# Learned estimates of DFT results for real and hypothetical materials (not first-principles results)

When a neutral Ag vacancy (V_Ag) in silver molybdenum selenide (Ag3MoSe4) in P-43m (μ_Ag at the Ag-rich limit) is calculated with ML-r²SCAN+rVV10, the formation energy is 0.55 eV.
We ran ML-r2SCAN on a neutral B vacancy (V_B) in cobalt aluminum boride (Co16Al15B) in Cmmm (μ_B at the B-rich limit) and found that its formation energy is 0.90 eV.
We ran ML-r²SCAN+U on a neutral O vacancy (V_O) in calcium copper oxide (Ca3Cu8O11) in Ama2 (μ_O at the O-rich limit) and found that its formation energy is 2.00 eV.
When a neutral N vacancy in CuSi2N3 in C2 (N-rich) is calculated with ML-r2SCAN, the formation energy is 3.92 eV.
When a neutral O vacancy (V_O) in InCa2AsO6 in P2_1/c (μ_O at the O-rich limit) is calculated with ML-r2SCAN, the formation energy is 4.31 eV.
When a neutral Be vacancy (V_Be) in beryllium nickel carbide (BeNi3C) in Pm-3m (μ_Be at the Be-rich limit) is calculated with ML-r2SCAN, the formation energy is 0.62 eV.
We ran ML-r²SCAN+rVV10 on a neutral S vacancy (V_S) in aluminum sulfide (Al4S3) in Pnnm (μ_S at the S-rich limit) and found that its formation energy is 3.46 eV.
When a neutral N vacancy in Sc4ZrN2 in P63/mmc (N-rich) is calculated with ML-r2SCAN, the formation energy is 4.69 eV.
We ran ML-r2SCAN on a neutral O vacancy in Nb6O in C2/m (O-rich) and found that its formation energy is 5.07 eV.
We ran ML-r2SCAN on a neutral Na vacancy (V_Na) in sodium scandium plutonium sulfide (Na2ScPuS4) in P2/m (μ_Na at the Na-rich limit) and found that its formation energy is 2.55 eV.
We ran ML-r2SCAN on a neutral Al vacancy in WZn9Al2 in P4/mmm (Al-rich) and found that its formation energy is 0.64 eV.
When a neutral O vacancy (V_O) in chromium scandium oxide (CrScO3) in Amm2 (μ_O at the O-rich limit) is calculated with ML-r2SCAN, the formation energy is 5.31 eV.
When a neutral In vacancy (V_In) in Y-Au-In compound Y3AuIn3 in C2/m (μ_In at the In-rich limit) is calculated with ML-r2SCAN, the formation energy is 1.86 eV.
We ran ML-r2SCAN on a neutral Al vacancy in Hf6Al4B9 in P-3m1 (Al-rich) and found that its formation energy is 0.60 eV.
We ran ML-r2SCAN on a neutral Ti vacancy (V_Ti) in GeTi2O6 in P2_1/c (μ_Ti at the Ti-rich limit) and found that its formation energy is 14.16 eV.
We ran ML-r2SCAN on a neutral Co vacancy (V_Co) in Cu-Ag-Co compound CuAg6Co2 in P4_2/mnm (μ_Co at the Co-rich limit) and found that its formation energy is 0.59 eV.
When a neutral Pt vacancy (V_Pt) in Ba-Pt-Zn compound Ba3Pt2Zn in Pnma (μ_Pt at the Pt-rich limit) is calculated with ML-r2SCAN, the formation energy is 1.77 eV.
We ran ML-r2SCAN on a neutral Rh vacancy (V_Rh) in scandium rhodium boride (ScRh4B4) in P4_2/nmc (μ_Rh at the Rh-rich limit) and found that its formation energy is 2.21 eV.
We ran ML-r2SCAN on a neutral Sr vacancy (V_Sr) in Sr-Pt-Ca compound SrPt2Ca in P6_3/mmc (μ_Sr at the Sr-rich limit) and found that its formation energy is 3.01 eV.
When a neutral Se vacancy (V_Se) in barium indium selenide (Ba7In2Se9) in P312 (μ_Se at the Se-rich limit) is calculated with ML-r²SCAN+rVV10, the formation energy is 3.00 eV.
We ran ML-r²SCAN+rVV10 on a neutral P vacancy (V_P) in Ca2Si2Sn5P8Se3 in P-1 (μ_P at the P-rich limit) and found that its formation energy is 1.39 eV.
We ran ML-r2SCAN on a neutral O vacancy (V_O) in Zr3SnO18As4 in C2/m (μ_O at the O-rich limit) and found that its formation energy is 2.08 eV.
We ran ML-r2SCAN on a neutral O vacancy (V_O) in strontium tin oxide (Sr2Sn3O8) in C2/m (μ_O at the O-rich limit) and found that its formation energy is 4.36 eV.
We ran ML-r2SCAN on a neutral Sr vacancy in SrTaN2 in I41/amd (Sr-rich) and found that its formation energy is 1.12 eV.